crystal & theory & remark & energy of formation [eV/atom] \\
\hline
a-Al40S36Se24 & ML-r²SCAN+rVV10 & a learned potential made the glass & -1.04 \\
amorphous Hf56N19H10B15 at 2.479 g/cm³ & ML-r²SCAN+rVV10 & a learned potential made the glass & -0.75 \\
a-B60C33N7 (ρ = 3.109 g/cm³) & ML-r²SCAN+rVV10 & a learned potential made the glass & 0.26 \\
amorphous Si84B11Ca5 oxide & ML-r²SCAN+rVV10 & a learned potential made the glass & -2.95 \\
a-La2O3-TiO2-HfO2-GeO2 (molar ratio 26.6:34.2:21.5:17.7) & ML-r²SCAN+rVV10 & a learned potential made the glass & -3.40 \\
amorphous Sb46Se25Ga29 & ML-r²SCAN+rVV10 & a learned potential made the glass & -0.17 \\
a-Ni62H23N15 (ρ = 1.885 g/cm³) & ML-r²SCAN+rVV10 & a learned potential made the glass & 0.17 \\
a-ZrO2-La2O3 (molar ratio 87.6:12.4) & ML-r²SCAN+rVV10 & a learned potential made the glass & -3.70 \\